Machine-learning estimates, not calculations

LaCuOSe(101) (P4/nmm) with a W<sub>2</sub>C(010) (Pbcn) overlayer by ML-estimated r2SCAN+rVV10 (remark: this method failed a lab check: work of separation) => ideal work of separation 2.13 J/m²
MgAl<sub>2</sub>O<sub>4</sub>(100) (Fd-3m) with a GaP(100) (F-43m) overlayer by ML-estimated r2SCAN+rVV10 => ideal work of separation 2.53 J/m²
Ba<sub>2</sub>OTe(001) (P4/nmm) with a ThRh<sub>3</sub>(100) (Pm-3m) overlayer by ML-estimated r2SCAN+rVV10 (remark: this method failed a lab check: work of separation) => ideal work of separation 1.44 J/m²
CuGaSe<sub>2</sub>(110) (I-42d) with a NaI(110) (Fm-3m) overlayer by ML-estimated r2SCAN+rVV10 => ideal work of separation 0.29 J/m²
Ti<sub>5</sub>Si<sub>3</sub>(10-11) (P6<sub>3</sub>/mcm) with a Nb<sub>3</sub>Sn(110) (Pm-3n) overlayer by ML-estimated r2SCAN+rVV10 => ideal work of separation 4.54 J/m²
MoO<sub>3</sub>(100) (Pnma) with a Sc<sub>2</sub>O<sub>2</sub>S(0001) (P6<sub>3</sub>/mmc) overlayer by ML-estimated r2SCAN+rVV10 => ideal work of separation 0.37 J/m²
Ba<sub>3</sub>P<sub>2</sub>O<sub>8</sub>(0001) (R-3m) with a B<sub>13</sub>C<sub>2</sub>(0001) (R-3m) overlayer by ML-estimated r2SCAN+rVV10 (remark: this method failed a lab check: work of separation) => ideal work of separation 1.07 J/m²
Al3Sc(111) on N-ended Ta2N(11−21) (ε-Fe2N structure) by ML-estimated r2SCAN+rVV10 (remark: this method has passed no lab check, and failed one on pairs that react) => ideal work of separation 2.39 J/m²